Predictions of a model fitted to DFT (not simulated directly)

We ran ML-HSE06 on a (13-1)-oriented surface of Ba7Fe8CrAs16O44 (space group Pm, monoclinic) (from the bulk band edges) and found that its valence band maximum below the vacuum level is 4.93 eV. When a (103)-oriented surface of Ag2NiSiO4 (space group I-4, tetragonal) (from the bulk band edges) is calculated with ML-HSE06, the valence band maximum below the vacuum level is 6.69 eV. When a (111)-oriented surface of Cs2S (space group Fm-3m, cubic) (from the bulk band edges) is calculated with ML-r²SCAN+rVV10, the valence band maximum below the vacuum level is 2.67 eV. When a (111)-oriented surface of Sb2O5 (space group C2/c, monoclinic) (from the bulk band edges) is calculated with ML-HSE06, the valence band maximum below the vacuum level is 8.78 eV.